Formula, Symmetry, System, Theory, Remark, Result
glassy SiZnGaAlOx (Si:Zn:Ga:Al = 34:30:20:16), -, -, ML-r²SCAN+rVV10, a learned potential made the glass, Young's modulus 86 GPa
Fm-3m ScN(100) on I4/mmm SnF4(001), -, -, ML-r²SCAN+rVV10, this method failed a lab check, work of separation 0.7 J/m²
monolayer MoS2 on Mo(111), -, -, ML-r²SCAN+rVV10 with HSE06 band edges, this method failed a lab check, electron barrier 0.7 eV
monoclinic Ba8NiCu2, #12, -, ML-DFT (r2SCAN), -, formation energy 0.0 eV per atom
orthorhombic Y2ZrO5, #62, "neutral vacant O site (Va_O), O-rich", ML-hybrid DFT (HSE06), -, formation energy 6.1 eV
orthorhombic CaBe2CrN4, #31, -, ML-hybrid DFT (HSE06), -, electronic permittivity 6.3
ML BiOBr/PtTe interface, -, -, ML-r²SCAN+rVV10, -, unrelaxed work of separation 0.2 J/m²
"Fm-3m Na2Se(111) on R-3c Al2O3(0001), fit 2", -, -, ML-r²SCAN+rVV10 with HSE06 band edges, -, valence offset (film less substrate) 1.5 eV
Fm-3m NaCl(100) on C2/m Ga2O3(100), -, -, ML-r²SCAN+rVV10 with HSE06 band edges, -, valence offset (film less substrate) 0.0 eV
cubic niobium (Nb), #223, single iridium impurity atom, ML-DFT (r2SCAN), -, heat of solution from its element -2.0 eV
(11-1)-oriented monoclinic Sr2WO4S surface, #15, -, ML-DFT (r2SCAN), -, adsorption energy of F by r2SCAN -0.1 eV
rhombohedral Bi2Sb2S3, #166, -, ML-hybrid DFT (HSE06), -, predicted band gap 0.2 eV
hexagonal La3ReO6Cl3, #176, -, ML-r²SCAN+rVV10, -, electron effective mass 6 electron masses
tetragonal BaGe2As2, #105, Cu-for-As substitution (Cu_As), ML-r²SCAN+rVV10 with HSE06 band edges, further charges may be stable, transition level above valence band (0/-1) 0.3 eV
monoclinic ordered SrSe0.25S0.75, #12, -, ML-DFT (r2SCAN), -, electron effective mass 0.4 electron masses
interface between CuAl2 and H-terminated diamond(111), -, -, ML-DFT (r2SCAN), -, interface energy 0.3 J/m²
interface of Si0.0625Ge0.84375Sn0.09375 with Al0.5In0.5As (substrate: GaAs0.75P0.25(001)), -, -, ML-HSE06 + spin-orbit coupling, this method failed a lab check, electron barrier from the first layer into the second 0.1 eV
rhombohedral Sc3Ag2Al7, #166, -, ML-DFT (r2SCAN), -, predicted band gap 0.0 eV
rhombohedral Sb2AsNO2F14, #160, -, ML-r²SCAN+rVV10, without LO-TO splitting, highest zone-center phonon 1508 cm⁻¹
tetragonal copper zinc germanium sulfide (Cu2ZnGeS4), #82, Fe-for-Zn substitution (Fe_Zn), ML-r²SCAN with HSE06 band edges, further charges may be stable, transition level above valence band (0/-1) 1.8 eV
(011)-oriented orthorhombic GdMgScO4 surface, #62, from the bulk band edges, ML-r²SCAN+U, -, ionization energy 5.4 eV
hexagonal LaNbN2, #194, -, ML-DFT-PBEsol, -, phonon-limited resistivity at 300 K 36 μΩ cm
(20-1)-oriented monoclinic Mo3Ga3C2As surface, #5, -, an ML model of the study of adsorption in HSE06 (starting from r²SCAN+rVV10's structures), -, adsorption energy of H by HSE06 -0.5 eV
interface of SrTiO3 with K0.5Ag0.5Nb0.75Sb0.25O3 (substrate: Ba0.5Pb0.5Hf0.75Sn0.25O3(001)), -, -, an ML model of a dielectric-dependent hybrid + spin-orbit coupling, this method failed a lab check, electron barrier from the first layer into the second -0.5 eV